Surrogate-model predictions

Crystal & Theory & Remark & Work of separation W$_{sep}$ [J m⁻²] \\
\hline
Be(0001) on LiGaO2(100) (β-NaFeO2 structure) & ML-predicted r²SCAN+rVV10 & this method failed a lab check: a work of adhesion's change between two substrates & 1.8 \\
Pm-3m CuAu3(100) on Pmmn RuB2(110) & ML-predicted r²SCAN+rVV10 & - & 3.11 \\